Every entry in this file is a machine-learned estimate of what the listed functional would return, not a calculated or measured result. Some random noise has been added.

Note that the ML-r2SCAN interfacial work of separation for the Ag(111)/MoB2(01-12) (rhombohedral MoB2 structure) interface after the addition of an amount of H equivalent to 0.42 ML (remark: not checked against measurements) is 0.9 J/m2.
With the ML-r2SCAN functional, the dopant segregation energy for C substituting for Si at an interface site in the Na (bcc)/SiGe(110) stack (remark: an idealized interface) works out to about -0.8 eV.
For a system consisting of the Bi(0001)/MgO(001) (rock salt structure) interface with an amount of Zr equivalent to 1.00 ML (remark: this method failed a lab check: a work of adhesion's change between two substrates), the ML-r2SCAN+rVV10 work of separation is about 0.23 J/m².
System: the Te-on-Si substitution at the interface between Ni3Si and SiGe(001) (remark: an idealized interface); functional: ML-r2SCAN; dopant segregation energy: -1.8 eV.
According to ML-HSE06, the neutral binding energy (referenced to the two isolated neutral defects, positive if pairing is favoured) for a monovacancy with the Nb_i defect as its nearest neighbour in silicon equals 2.75 eV.
Within the ML-r2SCAN approximation, the work of separation for Sn(100) on tugarinovite-type MoO2(-101) with an amount of B equivalent to 1/2 ML between them (remark: not checked against measurements) takes the value 0.37 J/m2.
The relaxed separation energy per unit area obtained with ML-r2SCAN+rVV10 for the Sr(111)/V2C(111) (ζ-Fe2N structure) interface with a sheet density of 6.0e14 S atoms per cm² (remark: this method has passed no lab check, and failed one on pairs that react) is 1.67 J/m².
Checked the ML-r2SCAN bulk-to-interface segregation energy for the SrSi (relaxed from COD 1538529)/Si(110) heterointerface hosting substitutional Sn on the Si site (remark: an idealized interface) and got -0.7 eV.
The relaxed adhesion energy (work per area to split the interface, minimized over which surface keeps the impurity) for In(101)/C40-type TaSi2(11-21) with Ti at an areal density of 4.3 nm^-2 between film and substrate (remark: this method has passed no lab check, and failed one on pairs that react), according to ML-r2SCAN+rVV10, is about 2.5 J/m2.
Estimated interfacial dopant segregation energy for Ru at an interstitial site in the interfacial region of Sn/Si(001) (remark: an idealized interface) (ML-r2SCAN): about -1.45 eV.
For the binding energy for the 1NN complex of a single Ag interstitial with the Ga_Zn substitutional defect in ZnO (remark: all defects neutral), the ML-HSE06 value is 0.8 eV.
According to ML-HSE06, the pair binding energy (neutral charge states, negative if unbound) for a complex of an extra Cu atom between lattice sites and a vacant Ga site at nearest-neighbour separation in wurtzite GaN equals 7.0 eV.
When the 1NN complex of one F atom in place of a host Ge atom with one Cu atom in an interstitial position in Ge is treated with ML-HSE06, the pair binding energy (neutral charge states, negative if unbound) is 2.1 eV.
